Output of a DFT surrogate for real and hypothetical materials (not first-principles results):

cubic PtTc2Co3Fe12Ta [Fm-3m] was studied in ML-r2SCAN meta-GGA, where its E_form equals -0.01 eV/atom. MgZr2Fe2 [P4/mbm] was studied in ML-r2SCAN meta-GGA, where its E_form equals 0.07 eV/atom. orthorhombic lithium iridium oxide (LiIrO4) [Fdd2] was studied in ML-r2SCAN meta-GGA, where its E_form equals -0.95 eV/atom. Within ML-r2SCAN meta-GGA, Na2(OH)Br [P21/m] is found to have an E_form of -1.59 eV/atom.